Learned estimates of DFT results for materials that may not exist:

Within ML-r2SCAN, TiGe2N4 [#11] is found to have an electron band mass of 1.26 m_0.
In2CuVCl6 [#164] was studied in ML-r2SCAN+U+rVV10, where its electron band mass equals 3.5 m_0.
Within ML-r2SCAN, K3GdSc2O6 [#12] is found to have an electron band mass of 1.03 m_0.
BeGeSbAs [#9] was studied in ML-r2SCAN+rVV10, where its electron band mass equals 0.33 m_0.
LiZn2InO4 [#58] was studied in ML-r2SCAN, where its electron band mass equals 0.28 m_0.
Within ML-r2SCAN+U, nickel niobate (NiNb2O6) [#150] is found to have an electron band mass of 2.47 m_0.
TlCoCrF6 [#8] was studied in ML-r2SCAN+U, where its electron band mass equals 3.8 m_0.
Within ML-r2SCAN, Li2CuAlO4 [#71] is found to have an electron band mass of 1.42 m_0.